Calculated results with some random noise added

[approximate HSE06] α-Al2O3, N on O's site next to interstitial Cu: +2/+1 charge-state transition energy above the VBM = 1.54 eV
[approximate HSE06] Hf0.5Zr0.5O2 in hafnia's polar orthorhombic form, with Hf and Zr in alternate (001) planes, vacancy of O next to a vacancy of O: +2/+1 level relative to the VBM = 3.82 eV
[approximate HSE06] diamond cubic Si [Fd-3m], first-neighbour pair formed by a single Cl interstitial and Te on the Si sublattice (remark: Te_Si–Cl_i(+3) is lower with its parts further apart; at or just beyond a band edge in HSE06): E(+3/+1) − E_VBM = -0.29 eV
[approximate HSE06] 3C-GaP, Si_Ga substitution next to the phosphorus vacancy (remark: Si_Ga–v_P can rearrange into a lower defect): +2/0 level, VBM-referenced = 0.66 eV